ML estimates for real and hypothetical materials (not simulated directly):

According to ML-r2SCAN+rVV10, a-B₀.₄₈Si₀.₄₄Li₀.₀₈O₁.₆₄ (remark: a learned potential made the glass) has a mass density ρ_m of 2.1 g/cc.
At the ML-r2SCAN+rVV10 level, amorphous P61Al33In6 oxide (remark: a learned potential made the glass) shows a mass density ρ_m of 2.7 g/cc.